Crystal; Method; Interface dipole [eV]
Pnma TiSi (110)/I4/mmm Na2HgO2 (001) junction; ML-r²SCAN+rVV10; 1.52
P-3m1 Ta2C (0001)/P4/nmm TmOI (001) junction; ML-r²SCAN+rVV10; 1.64